Estimated by a model fitted to DFT

WC-type MoP(10$\bar{1}$0)/pyrite-type CuS$_2$(110) interface by estimated r²SCAN+rVV10 => work of separation 1 J/m²
hexagonal AlB$_2$(10$\bar{1}$1)/D03 LaMg$_3$(110) interface by estimated r²SCAN+rVV10 => work of separation 2.3 J/m²
fcc Cu(111)/α-GaGeTe(0001) interface by estimated r²SCAN+rVV10 (remark: this method failed a lab check: work of separation) => work of separation 0.7 J/m²
cubic Fe(110)/perovskite CaSnO$_3$(010) interface by estimated r²SCAN+rVV10 (remark: this method failed a lab check: work of separation) => work of separation 2.6 J/m²
Fm-3m TbTe(100) on C2/m TiO(201) by estimated r²SCAN+rVV10 => work of separation 1.8 J/m²
β′-TaRu(110)/oP$_{10}$-CrB$_4$(001) interface by estimated r²SCAN+rVV10 => work of separation 4.7 J/m²
cementite-type Cr$_3$C(010)/orthorhombic Pt$_2$Ge$_3$(001) interface by estimated r²SCAN+rVV10 => work of separation 4 J/m²
Mg(0001) coating on NiSi(210) (MnP type) by estimated r²SCAN+rVV10 (remark: this method has passed no lab check, and failed one on pairs that react) => work of separation 2.2 J/m²
delafossite PtCoO$_2$(0001)/cubic LuPd(110) interface by estimated r²SCAN+rVV10 => work of separation 5.3 J/m²
fcc Pb(100)/cubic TaC(100) interface by estimated r²SCAN+rVV10 => work of separation 1 J/m²
Fm-3m Rh2P(111) on Fm-3m KBr(110) by estimated r²SCAN+rVV10 (remark: this method failed a lab check: work of separation) => work of separation 0.5 J/m²
tetragonal PbTiO$_3$(100)/β-YSF(10$\bar{1}$0) interface by estimated r²SCAN+rVV10 => work of separation 0.7 J/m²
rhombohedral CaCN$_2$(01$\bar{1}$2)/rhombohedral LaAlO$_3$(10$\bar{1}$1) interface by estimated r²SCAN+rVV10 => work of separation 0.8 J/m²
pyrite-type PtAs$_2$(110)/cubic Xe(110) interface by estimated r²SCAN+rVV10 => work of separation 0.3 J/m²
antifluorite Ir$_2$P(100)/monoclinic ZnAs$_2$(100) interface by estimated r²SCAN+rVV10 (remark: this method failed a lab check: work of separation) => work of separation 2.9 J/m²
P-4m2 InGaSb2(100) [zincblende (110)] on I4/mmm Ca4As2O(001) by estimated r²SCAN+rVV10 => work of separation 0.6 J/m²
body-centered tetragonal In(101)/TiSi$_2$(111) [Fddd] interface by estimated r²SCAN+rVV10 => work of separation 1.2 J/m²
hexagonal Tc(10$\bar{1}$0)/cubic GeTe(100) interface by estimated r²SCAN+rVV10 (remark: this method failed a lab check: work of separation) => work of separation 2.6 J/m²
P63mc ZnO(0001)A on Cmcm BaPdS2(110) by estimated r²SCAN+rVV10 => work of separation 1.2 J/m²
face-centered cubic Ni(100)/η′-Cu$_6$Sn$_5$(100) interface by estimated r²SCAN+rVV10 => work of separation 3.2 J/m²
α-Al(111)/orthorhombic PbBr$_2$(100) interface by estimated r²SCAN+rVV10 (remark: this method failed a lab check: work of separation) => work of separation 0.3 J/m²
Fd-3m LaRh2(111) on Fddd TiSi2(001) by estimated r²SCAN+rVV10 => work of separation 3.1 J/m²
trigonal Ti$_2$O(01$\bar{1}$1)/trigonal Te(10$\bar{1}$0) interface by estimated r²SCAN+rVV10 (remark: this method failed a lab check: work of separation) => work of separation 2.2 J/m²
MAX-phase Ti$_2$AlN(0001)/α-Pt$_2$Si(101) interface by estimated r²SCAN+rVV10 => work of separation 4.4 J/m²